Values estimated by a neural network (not first-principles results).

ML-r2SCAN run on orthorhombic La3ZnN in Pnma finished: imaginary part of the dielectric constant at a wavelength of 633 nm = 17.9